Machine-learning estimates, not calculations

When the Fe_Al-As_N associate in wurtzite AlN is calculated with ML-estimated hybrid DFT (HSE06) (remark: shallow levels aren't counted), the (0/+) level's depth below the conduction band minimum is 3.74 eV.
When Zr on Hf's site next to interstitial K in HfO2 [Pca21] is calculated with ML-hybrid DFT (HSE06), the binding energy for Zr_Hf⁻ + Kᵢ⁺ -> (Zr_Hf–Kᵢ)⁰ (energy released on pairing) is 0.41 eV.
We ran ML-predicted hybrid DFT (HSE06) on Al on Si's site next to Li on Si's site in α-quartz SiO2 [P3221] and found that its binding energy for Al_Si⁻ + Li_Si³⁻ -> (Al_Si–Li_Si)⁴⁻ (energy released on pairing) is -2.41 eV.
We ran estimated DFT (r2SCAN) on diffusion of interstitial Fe in α-quartz GeO₂ [P3₁21] (q = 0) and found that its migration barrier is 0.4 eV.
When the Beᵢ-Bi_C associate in β-SiC is calculated with ML-estimated hybrid DFT (HSE06), the binding energy for EF at the CBM (energy released on pairing) is 0.73 eV.
We ran surrogate hybrid DFT (HSE06) on the v_O-Ge_Sn associate in tetragonal rutile SnO₂ (remark: shallow levels aren't counted) and found that its (0/2+) level relative to the valence band maximum is 2.46 eV.
We ran estimated hybrid DFT (HSE06) on an interstitial vanadium atom neighboring S replacing O in Si₂N₂O [Cmc2₁] and found that its binding energy for EF at the CBM (energy released on pairing) is 0.33 eV.
When the Kᵢ-v_Zr associate in monoclinic ZrO₂ [P2₁/c] is calculated with surrogate hybrid DFT (HSE06), the binding energy for v_Zr⁰ + Kᵢ⁺ -> (v_Zr–Kᵢ)⁺ (energy released on pairing) is 1.8 eV.